Crystal  Symmetry  Theory  Remark  Maximum zone-center phonon frequency (no LO-TO splitting) [1/cm]
Sb2Se2Te  R3m  ML-r²SCAN  without LO-TO splitting  196
Ba4Hf2Cu3AgS10  P1  ML-HSE06+D3  without LO-TO splitting  387
Er4ZrZnS9  Pm  ML-r²SCAN  without LO-TO splitting  366
As4Cd5K20P6  P21/c  ML-r2SCAN+rVV10  without LO-TO splitting  311
potassium magnesium phosphide K4MgP14  P2/c  ML-r2SCANh  without LO-TO splitting  508
Be3O31Pb6Si10Zn2  P21  ML-r²SCAN  without LO-TO splitting  1157
barium lithium zirconium sulfide Ba2Li2ZrS5  C2/m  ML-r2SCAN+rVV10  without LO-TO splitting  424
Ba2CuNiO2Se2  P3m1  ML-r²SCAN  without LO-TO splitting  552
ErSeCl  Pmmn  ML-r2SCAN+rVV10  without LO-TO splitting  251
AsCdNaO4  Pnma  ML-r²SCAN  without LO-TO splitting  869
AlAs3RaSi  Cc  ML-HSEsol  without LO-TO splitting  441
NdO2TeTm  I4mm  ML-r²SCAN  without LO-TO splitting  504
Br3CaCl2Na  Ima2  ML-HSEsol  without LO-TO splitting  285
Ba5Ge2N6  C2/c  ML-r²SCAN  without LO-TO splitting  698
alpha-BO7PZn3  -  ML-r²SCAN  without LO-TO splitting  1312
BaNaO6TaTi  F-43m  ML-HSE06  without LO-TO splitting  883
gadolinium yttrium niobium oxide Gd7YNb8O32  C2  ML-r2SCAN0  without LO-TO splitting  848
beryllium zinc nickel oxide Be7ZnNi2O10  P-3m1  ML-r2SCAN+U  without LO-TO splitting  920
niobium vanadium oxide NbV2O6  P21/c  ML-r2SCAN+U  without LO-TO splitting  797
barium copper uranium sulfide Ba2CuUS5  P-1  ML-r2SCAN+rVV10  without LO-TO splitting  350
Zr16AsO31  P1  ML-r²SCAN  without LO-TO splitting  748
strontium zinc copper oxide Sr2ZnCu7O9  P-1  ML-r²SCAN  without LO-TO splitting  626
AsLiO7P2  C2  ML-r²SCAN  without LO-TO splitting  1189
Ba6S2Se3Te  C2/m  ML-r2SCAN+rVV10  without LO-TO splitting  184